Crystal & Theory & Remark & Formation energy per atom (E_form) [eV/atom] \\
\hline
a-Ge16Sb46Se38 (at.%) & ML-r2SCAN+rVV10 & a learned potential made the glass & -0.06 \\
a-Si72H28 (density 2.074 g/cm³) & ML-r2SCAN+rVV10 & a learned potential made the glass & 0.22 \\
amorphous Ta52Nb20Ti14Zr14 oxide & ML-r2SCAN+rVV10 & a learned potential made the glass & -3.10 \\
amorphous Hf71Ta16Al13 oxide & ML-r2SCAN+rVV10 & a learned potential made the glass & -3.55 \\